Machine-learning estimates, not calculations

Crystal & Case & Method & Migration barrier [eV] \\
\hline
4H-SiC & interstitial I atom, q = +1 & ML-r2SCAN & 1.83 \\